TcMn2C in Cmcm, C migration by the interstitial mechanism, path: the easiest by ML-r²SCAN on a learned potential's paths -> migration energy barrier 1.41 eV
DySe in Fm-3m, #225, Se_{i} diffusion, path: the easiest by ML-r²SCAN on a learned potential's paths -> migration energy barrier 0.23 eV
MgAl2SnN4 in I-42m, #121, Va_{N} migration, ion charge: -3, path: the easiest by ML-r²SCAN on a learned potential's paths -> migration energy barrier 1.94 eV
Ta2V3Ir in P63/mmc, #194, Va_{Ir} migration, path: the easiest by ML-r²SCAN on a learned potential's paths -> migration energy barrier 2.80 eV
Rb3LuNb2O8 in P-3m1, #164, Va_{Nb} migration, ion charge: 2, path: the easiest by ML-r²SCAN on a learned potential's paths -> migration energy barrier 1.92 eV
Fe11Si5 in Pm-3m, #221, Va_{Fe} migration, path: the easiest by ML-r²SCAN on a learned potential's paths -> migration energy barrier 0.77 eV
C6H8ClN3O5 in P-1, #2, Va_{O} migration, ion charge: -2, path: the easiest by ML-r²SCAN on a learned potential's paths -> migration energy barrier 0.89 eV
GaN in P63mc, #186, Va_{Ga} migration, ion charge: 3, path: the easiest by ML-r²SCAN on a learned potential's paths -> migration energy barrier 1.97 eV
ErCuOS in R-3m, Cu migration by the vacancy mechanism, charge: 3, path: the easiest by ML-r²SCAN+U on a learned potential's paths -> migration energy barrier 0.45 eV
Bi3ReO8 in I213, #199, Va_{O} migration, ion charge: -2, path: the easiest by ML-r²SCAN on a learned potential's paths -> migration energy barrier 0.55 eV
anti-bixbyite Ca3N2, Va_{N} migration, ion charge: -3, path: the easiest by ML-HSE06 on a learned potential's paths -> migration energy barrier 1.75 eV
Ra2SiO4 in P21/c, #14, Va_{Ra} migration, ion charge: 2, path: the easiest by ML-r²SCAN on a learned potential's paths -> migration energy barrier 1.54 eV
ZnC2 in P21/c, Zn migration by the vacancy mechanism, charge: 2, path: the easiest by ML-HSE06 on a learned potential's paths -> migration energy barrier 0.70 eV
AgMgAlSe3 in Cm, #8, Ag_{i} diffusion, ion charge: 1, path: the easiest by ML-r²SCAN+rVV10 on a learned potential's paths -> migration energy barrier 0.07 eV
HfSiZn2In in Amm2, #38, Va_{Zn} migration, path: the easiest by ML-r²SCAN on a learned potential's paths -> migration energy barrier 0.55 eV
Ta4Be2CrN in I-43m, #217, Va_{Be} migration, path: the easiest by ML-r²SCAN on a learned potential's paths -> migration energy barrier 2.01 eV